Machine-learning estimates for materials that may not exist (not calculations)

## LaRu2 on β-Ga2O3(100)
ML-r²SCAN results
interface energy: -3.15 J/m²

## interface between YSi and GaAs (001)
ML-r²SCAN results
interface energy: -0.58 J/m²

## interface between ZrGa2 and SiGe (110)
ML-r²SCAN results
interface energy: 0.85 J/m²

## interface between YCu2 and c-BN (001)
ML-r²SCAN results
interface energy: 3.08 J/m²

## interface between Os and AlGaN2 (0001)
ML-r²SCAN results
interface energy: 2.80 J/m²

## interface between Mg2Y and GaP (001)
ML-r²SCAN results
interface energy: -1.09 J/m²

## Ga on F-terminated diamond(110)
ML-r²SCAN results
interface energy: -4.06 J/m²

## GdSi on ZnO(000-1)
ML-r²SCAN results
interface energy: -4.19 J/m²

## interface between Ta2C and Ga2AsSb (001)
ML-r²SCAN results
interface energy: 1.30 J/m²

## interface between NbPd3 and 3C-SiC (110)
ML-r²SCAN results
interface energy: 1.79 J/m²

## interface between CuAl2 and AlSb (001)
ML-r²SCAN results
interface energy: 0.99 J/m²

## interface between NiZn and 4H-SiC (0001)
ML-r²SCAN results
interface energy: 1.35 J/m²

## interface between Hf5Sn3 and O-terminated diamond (111)
ML-r²SCAN results
interface energy: -5.90 J/m²

## interface between Mg2Er and diamond (001)
ML-r²SCAN results
interface energy: 2.76 J/m²

## interface between GdB2 and SiGe (110)
ML-r²SCAN results
interface energy: 0.57 J/m²

## interface between NiP and Si (111), with Sr segregated at the interface
ML-r²SCAN results
interface energy: 0.60 J/m²

## interface between VPt2 and AlAs (001)
ML-r²SCAN results
interface energy: 0.53 J/m²

## interface between Nb3Ga and BP (001)
ML-r²SCAN results
interface energy: 0.98 J/m²

## TaAl3 on InGaP2(001)
ML-r²SCAN results
interface energy: 0.91 J/m²

## interface between Nb3Ga and InAlP2 (001)
ML-r²SCAN results
interface energy: -0.03 J/m²

## Pd2Ge on Si(001), with segregated Pt
ML-r²SCAN results
interface energy: 0.32 J/m²

## interface between Mo2N and ZnTe (001)
ML-r²SCAN results
interface energy: 1.15 J/m²

## interface between Fe3Si and AlGaAs2 (001)
ML-r²SCAN results
interface energy: 2.14 J/m²

## interface between AuGa2 and H-terminated diamond (110)
ML-r²SCAN results
interface energy: -0.20 J/m²

## interface between Au2Pb and CdTe (001)
ML-r²SCAN results
interface energy: 0.31 J/m²

## interface between PtCoO2 and CdZnTe2 (110)
ML-r²SCAN results
interface energy: -1.10 J/m²

## interface between Nb3Ir and BP (110)
ML-r²SCAN results
interface energy: 1.52 J/m²

## interface between PtIn2 and diamond (110)
ML-r²SCAN results
interface energy: 4.76 J/m²

## PdBi2 on CdSe(000-1)
ML-r²SCAN results
interface energy: 0.40 J/m²

## interface between Pd2Si and InAlP2 (001)
ML-r²SCAN results
interface energy: 0.95 J/m²

## interface between Gd5Si3 and 4H-SiC (000-1)
ML-r²SCAN results
interface energy: 1.58 J/m²

## interface between PdSn4 and Si (111)
ML-r²SCAN results
interface energy: 0.57 J/m²